Ga–Zn–W–In–O glass (19.2 at.% Ga, 9.1 at.% Zn, 6.8 at.% W, 2.6 at.% In and 62.3 at.% O); ML-r2SCAN+rVV10 (remark: a learned potential made the glass); modulus of elasticity: 77 GPa
amorphous Ti90Hf10 oxide; ML-r2SCAN+rVV10 (remark: a learned potential made the glass); modulus of elasticity: 128 GPa
B–Si–Ta–O glass (20.9 at.% B, 10.1 at.% Si, 5 at.% Ta and 64 at.% O); ML-r2SCAN+rVV10 (remark: a learned potential made the glass); modulus of elasticity: 42.2 GPa
Ta–Ga–O glass (25.8 at.% Ta, 3.9 at.% Ga and 70.3 at.% O); ML-r2SCAN+rVV10 (remark: a learned potential made the glass); modulus of elasticity: 90 GPa
Si–Al–O–N glass (29.7 at.% Si, 7.4 at.% Al, 47.8 at.% O and 15.1 at.% N); ML-r2SCAN+rVV10 (remark: a learned potential made the glass); modulus of elasticity: 116 GPa
AgAsSe glass (atomic ratio Ag:As:Se = 21:22:57); ML-r2SCAN+rVV10 (remark: a learned potential made the glass); modulus of elasticity: 25.3 GPa
amorphous Co50B46Mo4; ML-r²SCAN (remark: a learned potential made the glass; the modulus is about 15% above a fully relaxed glass's); modulus of elasticity: 232 GPa
GeSbSe glass (atomic ratio Ge:Sb:Se = 33:17:50); ML-r2SCAN+rVV10 (remark: a learned potential made the glass); modulus of elasticity: 25.9 GPa
Si–Ta–Al–B–O–N glass (24 at.% Si, 6.4 at.% Ta, 4.5 at.% Al, 2.6 at.% B, 38.1 at.% O and 24.4 at.% N); ML-r2SCAN+rVV10 (remark: a learned potential made the glass); modulus of elasticity: 127 GPa
Al–Ge–Si–O glass (22.6 at.% Al, 11.9 at.% Ge, 2.6 at.% Si and 62.9 at.% O); ML-r2SCAN+rVV10 (remark: a learned potential made the glass); modulus of elasticity: 119 GPa
amorphous Si72W14Zn14 oxide; ML-r2SCAN+rVV10 (remark: a learned potential made the glass); modulus of elasticity: 54 GPa
amorphous Co57P43; ML-r²SCAN (remark: a learned potential made the glass; the modulus is about 15% above a fully relaxed glass's); modulus of elasticity: 172 GPa
MoNbN glass (atomic ratio Mo:Nb:N = 65:14:21); ML-r²SCAN (remark: a learned potential made the glass; the modulus is about 15% above a fully relaxed glass's); modulus of elasticity: 198 GPa
non-crystalline CoNbZr (atomic ratio Co:Nb:Zr = 62:27:11); ML-r²SCAN (remark: a learned potential made the glass; the modulus is about 15% above a fully relaxed glass's); modulus of elasticity: 135 GPa
amorphous Sn77Ga12Zn11 oxide; ML-r2SCAN+rVV10 (remark: a learned potential made the glass); modulus of elasticity: 127 GPa
Hf–Al–O–N glass (31.2 at.% Hf, 4.3 at.% Al, 56.2 at.% O and 8.4 at.% N); ML-r2SCAN+rVV10 (remark: a learned potential made the glass); modulus of elasticity: 158 GPa